Estimates for ideal, clean interfaces

ML-estimated r2SCAN+rVV10 gives I41/amd WB(001) on P3121 IrGe4(10-11) a separation work of 2.34 J m⁻².
ML-estimated r2SCAN+rVV10 gives C2/m SrBi2O4(100) on Fd-3m ZnCr2O4(110) a separation work of 0.96 J m⁻².
ML-estimated r2SCAN+rVV10 predicts that Fm-3m Co2FeAl(100) grown on Fd-3m NdMg2(100) has a separation work of 3.14 J m⁻².
ML-estimated r2SCAN+rVV10 gives Ni(111) on Sc-ended ScB2(11−21) (aluminium diboride structure) (remark: this method has passed no lab check, and failed one on pairs that react) an ideal work of separation (W_sep) of 3.1 J m⁻².
ML-estimated r2SCAN+rVV10 gives P63/mmc C(0001) on R-3m Sr2NBr(10-14) (remark: this method failed a lab check: work of separation) a separation work of 0.25 J m⁻².
ML-estimated r2SCAN+rVV10 predicts that F-43m HfPdSn(100) grown on R-3m KLaO2(0001) has a separation work of 0.52 J m⁻².
ML-estimated r2SCAN+rVV10 gives Pm-3m YZn(111) grown on Cmcm Ca3VN3(001) (remark: this method failed a lab check: work of separation) a separation work of 1.81 J m⁻².
ML-estimated r2SCAN+rVV10 gives Pm-3m ScAl3(100) grown on F-43m LuNiSb(100) (remark: this method failed a lab check: work of separation) a separation work of 2.52 J m⁻².
ML-estimated r2SCAN+rVV10 gives I4/mmm Sr2TiO4(001) grown on Pm-3m RbAu(110) a separation work of 0.6 J m⁻².
ML-estimated r2SCAN+rVV10 gives Pm-3m YAg(110) grown on P-3m1 Nd2O2Se(0001) (remark: this method failed a lab check: work of separation) a separation work of 1.45 J m⁻².
ML-estimated r2SCAN+rVV10 predicts that Fm-3m Co2FeSi(111) grown on Fm-3m Rb2PtCl6(110) (remark: this method failed a lab check: work of separation) has a separation work of 1.08 J m⁻².
ML-estimated r2SCAN+rVV10 gives R-3m PtTe(0001) grown on Cmc21 Cs2Se3(110) (remark: this method failed a lab check: work of separation) a separation work of 0.38 J m⁻².
ML-estimated r2SCAN+rVV10 predicts that Fm-3m Co2MnSi(111) grown on P42/mnm SnO2(100) (remark: this method failed a lab check: work of separation) has a separation work of 2.29 J m⁻².
ML-estimated r2SCAN+rVV10 gives P63/mmc Lu(0001) grown on Pm-3m Cu3Au(111) a separation work of 3.48 J m⁻².
ML-estimated r2SCAN+rVV10 gives P63/mcm Zr5Al3C(0001) grown on Fm-3m Pt(111) a separation work of 5.1 J m⁻².
ML-estimated r2SCAN+rVV10 predicts that Pm-3m MgPd(110) grown on Fd-3m ZnAl2O4(110) (remark: this method failed a lab check: work of separation) has a separation work of 1.53 J m⁻².
ML-estimated r2SCAN+rVV10 gives I-42d MgGeAs2(110) grown on I-42d CuInSe2(110) a separation work of 1.26 J m⁻².
ML-estimated r2SCAN+rVV10 predicts that P63/mmc Ti(10-10) grown on Cmcm Pd3S(001) has a separation work of 4.49 J m⁻².
ML-estimated r2SCAN+rVV10 predicts that P63/mmc Co(10-10) on Pnma BaCu2Se2(101) (remark: this method failed a lab check: work of separation) has a separation work of 1.92 J m⁻².
ML-estimated r2SCAN+rVV10 gives Pnma Ru4Si3(001) grown on P63mc CdS(10-10) (remark: this method failed a lab check: work of separation) a separation work of 1.27 J m⁻².
ML-estimated r2SCAN+rVV10 gives Fd-3m Bi2Ir2O7(110) grown on P4/mmm K2PtCl4(201) (remark: this method failed a lab check: work of separation) a separation work of 0.84 J m⁻².
ML-estimated r2SCAN+rVV10 predicts that P4/nmm NaMgAs(001) on Ibam SiS2(010) has a separation work of 0.22 J m⁻².
ML-estimated r2SCAN+rVV10 predicts that P-421c Pd4S(001) on Pbcn Rh2O3(100) (remark: this method failed a lab check: work of separation) has a separation work of 2.54 J m⁻².
ML-estimated r2SCAN+rVV10 predicts that P63/mcm Hf5Si3(0001) grown on Cmc21 Cs2S3(110) (remark: this method failed a lab check: work of separation) has a separation work of 1.57 J m⁻².
ML-estimated r2SCAN+rVV10 predicts that Im-3m Nb(100) grown on Pnma NdBO3(101) (remark: this method failed a lab check: work of separation) has a separation work of 1.32 J m⁻².
ML-estimated r2SCAN+rVV10 gives Pnnm CaBr2(110) grown on P-3m1 Ho2O2Se(0001) a separation work of 0.27 J m⁻².
ML-estimated r2SCAN+rVV10 gives Im-3m Na(100) on C2/m TiO(20-1) a separation work of 0.85 J m⁻².
ML-estimated r2SCAN+rVV10 gives Pm-3m ScRh3(100) grown on Fd-3m NdMg2(100) a separation work of 3.85 J m⁻².
ML-estimated r2SCAN+rVV10 predicts that Fm-3m HfC(100) on Cmcm ZrSi(010) has a separation work of 2.02 J m⁻².
ML-estimated r2SCAN+rVV10 gives F-43m ScNiBi(110) grown on I4/mmm Ba2ZnN2(110) a separation work of 1.32 J m⁻².
ML-estimated r2SCAN+rVV10 gives P63/mmc PtSb(10-11) grown on I4/mmm NbGa3(001) a separation work of 2.41 J m⁻².
ML-estimated r2SCAN+rVV10 gives Pnma Ru4Si3(001) on P6/mmm YSi2(11-20) a separation work of 2.88 J m⁻².